Predictions of a model fitted to DFT (not first-principles results):

ML-r²SCAN+rVV10 with HSE06 band edges run on tetragonal CuInS₂(101) covered by trigonal Ge₂Sb₂Te₅(0001) finished: hole barrier from Ge₂Sb₂Te₅ into CuInS₂ = 0.7 eV
ML-r²SCAN+rVV10 with HSE06 band edges run on tetragonal CuAlS₂(110) covered by cubic GaP(100) finished: hole barrier from GaP into CuAlS₂ = 0.5 eV
ML-r²SCAN+rVV10 with HSE06 band edges run on Cm AlGa3N4(010) [wurtzite (11-20)] on P63mc CdSe(11-20) finished: hole barrier from AlGa₃N₄ into CdSe = -0.7 eV
ML-r²SCAN+rVV10 with HSE06 band edges run on cubic GaAs(111)B covered by rhombohedral CaPtF₆(011̄2) finished: hole barrier from CaPtF₆ into GaAs = -3.8 eV
ML-r²SCAN+rVV10 with HSE06 band edges run on I41/amd ThSiO4(100) on Fm-3m SrF2(111) finished: hole barrier from ThSiO₄ into SrF₂ = 1.9 eV
ML-r²SCAN+rVV10 with HSE06 band edges run on cubic Si(110) covered by cubic ZnGa₂O₄(110) finished: hole barrier from ZnGa₂O₄ into Si = -3.3 eV
ML-r²SCAN+rVV10 with HSE06 band edges run on rhombohedral LaCuO₂(011̄2) covered by tetragonal Ba₂SnO₄(001) finished: hole barrier from Ba₂SnO₄ into LaCuO₂ = -0.9 eV
ML-r²SCAN+rVV10 with HSE06 band edges run on tetragonal Cu₂ZnGeSe₄(001) covered by tetragonal Ag₂ZnSnS₄(001) finished: hole barrier from Ag₂ZnSnS₄ into Cu₂ZnGeSe₄ = -0.6 eV
ML-r²SCAN+rVV10 with HSE06 band edges run on orthorhombic YAlO₃(100) covered by cubic BaF₂(110), coincidence cell 2 finished: hole barrier from BaF₂ into YAlO₃ = -2.5 eV
ML-r²SCAN+rVV10 with HSE06 band edges run on tetragonal CdZnTe₂(100) [zincblende (110)] covered by tetragonal Rb₂CaH₄(001), coincidence cell 2 finished: hole barrier from Rb₂CaH₄ into CdZnTe₂ = -0.7 eV
ML-r²SCAN+rVV10 with HSE06 band edges run on cubic Si(110) covered by tetragonal AgAuF₄(101), coincidence cell 2 finished: hole barrier from AgAuF₄ into Si = -1.2 eV
ML-r²SCAN+rVV10 with HSE06 band edges run on orthorhombic Na₂S₅(001) covered by TiO₂(112) (I4₁/amd), coincidence cell 3 finished: hole barrier from TiO₂ into Na₂S₅ = -2.3 eV
ML-r²SCAN+rVV10 with HSE06 band edges run on R-3m AgScO2(01-12) on F-43m AgI(100) finished: hole barrier from AgScO₂ into AgI = -0.7 eV
ML-r²SCAN+rVV10 with HSE06 band edges run on trigonal SnS₂(0001) covered by rhombohedral Tl₂O(0001) finished: hole barrier from Tl₂O into SnS₂ = 1.7 eV
ML-r²SCAN+rVV10 with HSE06 band edges run on tetragonal BiOI(001) covered by orthorhombic KAs(001) finished: hole barrier from KAs into BiOI = 2.5 eV
ML-r²SCAN+rVV10 with HSE06 band edges run on F-43m BN(110) on P4/nmm BaZrN2(001) finished: hole barrier from BN into BaZrN₂ = -3.8 eV
ML-r²SCAN+rVV10 with HSE06 band edges run on Cmc21 Rb2Se3(010) on F-43m GaSb(110) finished: hole barrier from Rb₂Se₃ into GaSb = -1.2 eV
ML-r²SCAN+rVV10 with HSE06 band edges run on trigonal SiO₂(101̄0) covered by rhombohedral LiRhO₂(0001) finished: hole barrier from LiRhO₂ into SiO₂ = 2.5 eV
ML-r²SCAN+rVV10 with HSE06 band edges run on hexagonal ZnO(101̄0) covered by tetragonal RbN₃(112) finished: hole barrier from RbN₃ into ZnO = -0.3 eV
ML-r²SCAN+rVV10 with HSE06 band edges run on rhombohedral Bi₂GeTe₄(0001) covered by tetragonal PbBrF(001) finished: hole barrier from PbBrF into Bi₂GeTe₄ = -2.5 eV
ML-r²SCAN+rVV10 with HSE06 band edges run on cubic Ge(110) covered by tetragonal AlGaAs₂(100) [zincblende (110)], coincidence cell 3 finished: hole barrier from AlGaAs₂ into Ge = -1.0 eV
ML-r²SCAN+rVV10 with HSE06 band edges run on monoclinic ScAl₃N₄(010) [wurtzite (11-20)] covered by orthorhombic TlI(001) finished: hole barrier from TlI into ScAl₃N₄ = 0.6 eV
ML-r²SCAN+rVV10 with HSE06 band edges run on cubic Mg₂Sn(111) covered by monoclinic Te₂O₅(100) finished: hole barrier from Te₂O₅ into Mg₂Sn = -2.9 eV
ML-r²SCAN+rVV10 with HSE06 band edges run on tetragonal BaTiO₃(100) covered by cubic Ar(110), coincidence cell 2 finished: hole barrier from Ar into BaTiO₃ = -4.1 eV
ML-r²SCAN+rVV10 with HSE06 band edges run on orthorhombic MgSiN₂(010) covered by cubic MgSc₂S₄(100) finished: hole barrier from MgSc₂S₄ into MgSiN₂ = 0.3 eV
ML-r²SCAN+rVV10 with HSE06 band edges run on hexagonal ZnO(112̄0) covered by tetragonal Cu₂ZnGeS₄(001) finished: hole barrier from Cu₂ZnGeS₄ into ZnO = 1.0 eV
ML-r²SCAN+rVV10 with HSE06 band edges run on cubic BaSnO₃(110) covered by rhombohedral NaTmS₂(101̄4), coincidence cell 4 (remark: 4f levels left out) finished: hole barrier from NaTmS₂ into BaSnO₃ = 2.3 eV
ML-r²SCAN+rVV10 with HSE06 band edges run on cubic Si(100) covered by orthorhombic Rb₂S₃(010), coincidence cell 2 finished: hole barrier from Rb₂S₃ into Si = -1.1 eV
ML-r²SCAN+rVV10 with HSE06 band edges run on I4/mmm Sr3Ti2O7(001) on P-4m2 AlInP2(100) [zincblende (110)] finished: hole barrier from Sr₃Ti₂O₇ into AlInP₂ = -2.4 eV
ML-r²SCAN+rVV10 with HSE06 band edges run on tetragonal MgF₂(110) covered by rhombohedral CaPdF₆(011̄2), coincidence cell 4 finished: hole barrier from CaPdF₆ into MgF₂ = 0.5 eV
ML-r²SCAN+rVV10 with HSE06 band edges run on hexagonal MoS₂(0001) covered by cubic ZnRh₂O₄(110) finished: hole barrier from ZnRh₂O₄ into MoS₂ = -0.6 eV
ML-r²SCAN+rVV10 with HSE06 band edges run on P42/mnm TiO2(100) on P63/mmc MoSe2(0001) finished: hole barrier from TiO₂ into MoSe₂ = -2.7 eV